According to ML-DFT-HSE06, Ti8In4CN3 (space group P-3m1) has an estimated VBM–CBM gap of 0.0 eV.

According to ML-r2SCAN+rVV10, the TiC(100)–single-layer WSi₂N₄ interface has an energy per unit area to separate the interface into unrelaxed slabs of 0.4 J m-2.

According to ML-DFT-r2SCAN, Ca₂₃Hf₄SnO₃₂ (space group Amm2, no. 38) has a static k value of 16.

At the ML-r2SCAN+rVV10 level, amorphous Si72Sr14La14 oxide (remark: a learned potential made the glass) shows a formation energy E_f of -3.2 eV atom⁻¹.